{"formula": "Sc7YRh16Al8", "sg": "Fm-3m, no. 225", "xc": "ML-r2SCAN, quasi-harmonic to first order", "mean linear thermal expansion at 300 K by r2SCAN [10⁻⁶/K]": 8.8}
{"formula": "HfTiMoCu", "sg": "P4mm, no. 99", "xc": "ML-r²SCAN", "plasma frequency [eV]": 4.80}
{"formula": "Tb2HfS5", "sg": "Pnma", "xc": "ML-r2SCAN+rVV10", "energy of formation [eV per atom]": -2.22}
{"formula": "CsRbZrTe3", "sg": "Imma, no. 74", "xc": "ML-HSE06", "electronic permittivity": 5.38}
{"formula": "Sm3MnAlS7", "sg": "P63, no. 173", "xc": "ML-r2SCAN and HSE06", "static permittivity": 16.0}
{"formula": "KErTe2(0001) (R-3m)/YI3(0001) (R-3) interface", "xc": "ML-r2SCAN+rVV10", "remark": "this method failed a lab check", "work of separation [J/m²]": 0.19}
{"formula": "In15GaO24", "sg": "Amm2, no. 38", "xc": "ML-r²SCAN", "bulk modulus [GPa]": 167}
{"formula": "amorphous Ge37As17Si43Se3", "xc": "ML-r2SCAN+D3", "remark": "a learned potential made the glass", "predicted gap without tail states [eV]": 1.52}